Learned estimates of DFT results.

When NOSc$_{6}$Sn$_{2}$ in Fm$\bar{3}$m is calculated with ML-PBEsol+U (remark: without LO-TO splitting), the highest Γ-point phonon frequency is 519 cm⁻¹.
When CrOScSe$_{2}$ in C2/m is calculated with ML-r²SCAN (remark: without LO-TO splitting), the highest Γ-point phonon frequency is 523 cm⁻¹.
When F$_{3}$LaOSe$_{2}$Y$_{2}$ in P1 is calculated with ML-r²SCAN (remark: without LO-TO splitting), the highest Γ-point phonon frequency is 506 cm⁻¹.
When ilmenite-type calcium stannate is calculated with ML-r²SCAN (remark: without LO-TO splitting), the highest Γ-point phonon frequency is 626 cm⁻¹.